Values estimated by a neural network for materials that may not exist:

Task: estimate the ML-HSE06 result for NbZr2O2Sb3 in Cmcm.
Answer: estimated band gap 0.00 eV

Task: estimate the ML-HSE06 result for Y2CO in R-3m.
Answer: estimated band gap 0.40 eV

Task: estimate the ML-HSE06 result for Mn3Cr2O7 in P2/c.
Answer: estimated band gap 2.39 eV

Q: What does ML-G0W0 with spin-orbit coupling give for ZrSr3O5 in P-1?
A: The estimated band gap is 5.66 eV.

Task: estimate the ML-HSE06 result for Cd4Nb2O9 in P-3c1.
Answer: estimated band gap 3.86 eV

Task: estimate the ML-HSE06 result for Be4B6O13 in I-43m.
Answer: estimated band gap 8.65 eV

Q: What does ML-HSE06 give for CaRbPO4 in P2_1/m?
A: The estimated band gap is 6.68 eV.

Q: What does ML-HSE06 give for C13H13ClCuN2O3 in P-1?
A: The estimated band gap is 3.38 eV.

Q: What does ML-HSE06 give for TlSr2Cl5 in P21/c?
A: The estimated band gap is 5.33 eV.

Q: What does ML-HSE06 give for Rh2Ir5Cu4MnLa6 in I-42m?
A: The estimated band gap is 0.00 eV.

Q: What does ML-HSE06 give for YSrLiS3 in I-4m2?
A: The estimated band gap is 2.69 eV.

Task: estimate the ML-HSE06 result for CaAuGaO4 in Cmcm.
Answer: estimated band gap 2.91 eV

Task: estimate the ML-HSE06 result for Bi4SiSe7 in P-3m1.
Answer: estimated band gap 0.73 eV

Task: estimate the ML-G0W0 with spin-orbit coupling result for Ta4Ag2O11 in R-3c.
Answer: estimated band gap 4.19 eV

Q: What does ML-HSE06 give for ZnSrK2F6 in Fm-3m?
A: The estimated band gap is 7.20 eV.

Q: What does ML-HSE06 give for RbBa(NH2)3 in C2/c?
A: The estimated band gap is 3.32 eV.

Task: estimate the ML-HSE06 result for Li5O13As3 in P2_1/m.
Answer: estimated band gap 4.23 eV

Task: estimate the ML-HSE06 result for Ag7SeF5 in Cmcm.
Answer: estimated band gap 0.61 eV

Task: estimate the ML-DD-r²SCANH with spin-orbit coupling result for MgAg2GeSe3S in P-1.
Answer: estimated band gap 1.91 eV

Q: What does ML-HSE06 give for Eu16Al7Cr8BO48 in P-1?
A: The estimated band gap is 0.20 eV.

Q: What does ML-HSE06+D3 give for GeS in P63mc?
A: The estimated band gap is 1.01 eV.

Task: estimate the ML-HSE06 result for V3NiS8 in R-3m.
Answer: estimated band gap 0.00 eV

Task: estimate the ML-GW (G₀W₀@HSE06) result for Sn2Ca15Li8S26 in P-3m1.
Answer: estimated band gap 1.96 eV

Q: What does ML-HSE06 give for Sn5Ru3Sm2 in I-43m (remark: 4f levels left out)?
A: The estimated band gap is 0.00 eV.